Q: What does ML-r²SCAN+rVV10 with HSE06 band edges give for Fm-3m LaN(100) on P63mc AlN(11-20)?
A: The conduction offset (film less substrate) is -3.9 eV.

Task: estimate the ML-r²SCAN+rVV10 with HSE06 band edges result for P2$_{1}$/c As$_{2}$Se$_{3}$ (010)/Fd-3m Si (111), coincidence cell 2.
Answer: conduction offset (film less substrate) 0.6 eV

Q: What does ML-r²SCAN+rVV10 with HSE06 band edges give for Fm-3m LiCl(100) on P3121 Te(10-10)?
A: The conduction offset (film less substrate) is 4.3 eV.

Q: What does ML-r²SCAN+rVV10 with HSE06 band edges give for Fd-3m MgAl2O4(110) on Fm-3m NiO(100)?
A: The conduction offset (film less substrate) is 1.1 eV.

Task: estimate the ML-r²SCAN+rVV10 with HSE06 band edges result for Pnma Ca$_{3}$AsN (100)/Pm-3m BaSnO$_{3}$ (100).
Answer: conduction offset (film less substrate) 1.9 eV

Q: What does ML-r²SCAN+rVV10 with HSE06 band edges give for R-3c LaAlO3(10-14) on P4mm PbTiO3(210)?
A: The conduction offset (film less substrate) is 1.4 eV.

Q: What does ML-r²SCAN+rVV10 with HSE06 band edges give for Ia-3 Lu$_{2}$O$_{3}$ (110)/Fd-3m Ca$_{2}$Ta$_{2}$O$_{7}$ (110)?
A: The conduction offset (film less substrate) is 1.1 eV.

Task: estimate the ML-r²SCAN+rVV10 with HSE06 band edges result for F-43m SiC(100) on I-42m Cu2HgSiTe4(001).
Answer: conduction offset (film less substrate) 0.5 eV

Q: What does ML-r²SCAN+rVV10 with HSE06 band edges give for Fm-3m LiBr (110)/Ibam Ba$_{2}$ZnBi$_{2}$ (011)?
A: The conduction offset (film less substrate) is 1.9 eV.

Q: What does ML-r²SCAN+rVV10 with HSE06 band edges give for Pnma LaYO3(100) on I-42d CuGaS2(110)?
A: The conduction offset (film less substrate) is 2.1 eV.

Task: estimate the ML-r²SCAN+rVV10 with HSE06 band edges result for Ibam Na3AgO2(001) on P42/mnm SnO2(100), fit 2.
Answer: conduction offset (film less substrate) 2.4 eV

Task: estimate the ML-r²SCAN+rVV10 with HSE06 band edges result for P4$_{2}$/mnm SnO$_{2}$ (100)/Pnma La$_{2}$TiO$_{5}$ (100), coincidence cell 3.
Answer: conduction offset (film less substrate) -3.1 eV

Q: What does ML-r²SCAN+rVV10 with HSE06 band edges give for Cmcm Ca$_{3}$VN$_{3}$ (001)/Fd-3m Si (110)?
A: The conduction offset (film less substrate) is 0.1 eV.

Q: What does ML-r²SCAN+rVV10 with HSE06 band edges give for Fm-3m Cs$_{2}$TeBr$_{6}$ (100)/I-42m Cu$_{2}$CdGeSe$_{4}$ (001)?
A: The conduction offset (film less substrate) is 0.3 eV.

Task: estimate the ML-r²SCAN+rVV10 with HSE06 band edges result for I4/mcm AgAuF4(110) on Cmcm Ta3N5(001).
Answer: conduction offset (film less substrate) -1.1 eV

Task: estimate the ML-r²SCAN+rVV10 with HSE06 band edges result for P6$_{3}$/mmc Na$_{3}$Sb (10-10)/R3m RbIO$_{3}$ (11-20).
Answer: conduction offset (film less substrate) 0.2 eV

Task: estimate the ML-r²SCAN+rVV10 with HSE06 band edges result for Fd-3m Ge (100)/Pmc2$_{1}$ AlInN$_{2}$ (100) [wurtzite (11-20)].
Answer: conduction offset (film less substrate) 0.1 eV

Q: What does ML-r²SCAN+rVV10 with HSE06 band edges give for Pnma CaTiO$_{3}$ (010)/C2/c Y$_{2}$SiO$_{5}$ (20-1)?
A: The conduction offset (film less substrate) is -2.3 eV.

Task: estimate the ML-r²SCAN+rVV10 with HSE06 band edges result for F-43m GaN(110) on P-3m1 SrMg2Sb2(10-11).
Answer: conduction offset (film less substrate) -0.1 eV

Q: What does ML-r²SCAN+rVV10 with HSE06 band edges give for Fm-3m Li$_{2}$Se (111)/P4$_{2}$/mnm SnO$_{2}$ (101), coincidence cell 3?
A: The conduction offset (film less substrate) is 2.9 eV.

Task: estimate the ML-r²SCAN+rVV10 with HSE06 band edges result for F-43m ScNiBi(110) on Pm-3m BaSnO3(110), fit 2.
Answer: conduction offset (film less substrate) 0.9 eV

Task: estimate the ML-r²SCAN+rVV10 with HSE06 band edges result for I-42m Cu$_{2}$CdSnS$_{4}$ (103)/P4$_{2}$/nmc HfO$_{2}$ (101).
Answer: conduction offset (film less substrate) -2.3 eV

Q: What does ML-r²SCAN+rVV10 with HSE06 band edges give for Pmn2$_{1}$ Ag$_{3}$AsS$_{4}$ (010)/P-3m1 CaMg$_{2}$As$_{2}$ (10-11), coincidence cell 2?
A: The conduction offset (film less substrate) is -1.2 eV.

Task: estimate the ML-r²SCAN+rVV10 with HSE06 band edges result for R-3c Al2O3(01-12) on Fmmm Rb2P3(111).
Answer: conduction offset (film less substrate) 2.9 eV